monoclinic TiMn3RuP4 in P21/m by ML-r2SCAN+rVV10 => formation enthalpy -0.74 eV per atom
Ni(001) deposited on TiC(110) (rock salt structure) by ML-r2SCAN+rVV10 (remark: this method failed a lab check) => work of separation 4.91 J m⁻²
RuAl(110) on Li3PO4(010) (lithiophosphate structure) by ML-r2SCAN+rVV10 (remark: this method failed a lab check) => work of separation 0.64 J m⁻²
orthorhombic Sb2Pd3Se8 in Pbam by ML-r²SCAN => shear modulus of elasticity 11.3 GPa